Estimates, from a fitted model

# ML-estimated coefficient of thermal conductivity [W m⁻¹ K⁻¹]; ML-estimated heat of formation [eV/atom]
Bi2 Ca1 Zn2 2.09, -0.40
P2 S5 Tl3 0.73, -0.40
F4 H1 O1 Rb1 Te1 0.64, -2.08
Cd0.78Sr0.22F2 1.56, -2.82
Al0.16Ga0.84N 28.1, -0.87
Sr1.004Mg0.982Fe0.011Mn0.0029Ni0.0001C2O6 3.71, -2.41
BaLi2PbSe4 1.12, -1.20
Sc0.6Yb1.4Si2O7 3.93, -3.51
CaFe2As1.98P0.02 3.01, -0.59
Ca4YTl3O10 1.72, -2.36
Na1 Pr3 S20 Sb1 Tm9 1.00, -2.13
NaFeP2H3CO10 1.82, -1.90
K1.6Rb0.4Se 2.01, -1.34
Zr0.76Ti0.24CoSb 11.7, -0.75
F4 Fe1 Li1 3.87, -2.77
Mn3 S6 Sn2 1.69, -0.78
Yb8Si3P5 1.90, -1.18
Be3In2Ge3P8 18.5, -0.29
Cs2 S13 Sb2 Tl18 0.355, -0.44
Nd3 O8 Re1 1.93, -3.12
Ge1 H2 Nd2 Ni2 O8 2.09, -2.25
Gd1 Ru4 Sb12 (space group Im-3) 2.59, -0.35
Ge1 O8 Sn3 34.7, -1.97
LaMgCr4 3.82, 0.11